Rough figures, taken from calculations and perturbed at random

Task: estimate the approximate HSE06 result for a single Zn atom replacing Ga as a nearest neighbour of B substituting for Ga in hexagonal GaN.
Answer: complex binding energy for total charge -1 -0.61 eV

Q: What does approximate HSE06 give for one In atom in place of a host Sn atom and the F_O substitutional defect side by side in cassiterite (SnO2)?
A: The defect-pair binding energy for F_O(+1) + In_Sn(-1) → F_O–In_Sn(0) is 0.96 eV.

Q: What does approximate HSE06 give for substitutional Re on the Mo site with Cl substituting for S as its nearest neighbour in 2H-MoS2 (space group P63/mmc) (remark: the donor level of Re_Mo is probably too deep)?
A: The binding energy (attraction positive) for Cl_S(+1) + Re_Mo(+1) → Cl_S–Re_Mo(+2) is -0.83 eV.

Task: estimate the approximate HSE06 result for the Ga_Si-S_O complex in alpha-quartz SiO2.
Answer: charge-conserving binding energy for Ga_Si(-1) + S_O(0) → Ga_Si–S_O(-1) 0.59 eV